Values estimated by a neural network for materials that may not exist:

- HfRh3B (space group Pm-3m): ML-r²SCAN reflectance (450 nm) 53.0 %
- trigonal CsSb(SO4)2 (space group P-3): ML-r²SCAN shifted to the HSE06 gap+SOC refractive index at 589 nm (across c) 1.76
- cubic MgAlZrGa (space group F-43m): ML-r²SCAN permittivity at 633 nm (ε2) 21.5
- tetragonal La4Bi2Sb (space group I-42d): ML-r²SCAN+rVV10 highest plasma frequency 1.71 eV
- rhombohedral NaLaSe2 (space group R-3m): ML-r²SCAN+rVV10 electron mass (in the ab plane) 0.54 m_e
- rhombohedral Ba6Os2ON6 (space group R-3): ML-r²SCAN estimated band gap with spin-orbit coupling 0.01 eV
- Be3Hf2F14 (space group P-1): ML-r²SCAN isochoric specific heat at 298 K 0.549 J/(g K)
- Zn3Co14Ni7Sb6As6 (space group R-3m): ML-r²SCAN states at the Fermi level 0.415 per eV per atom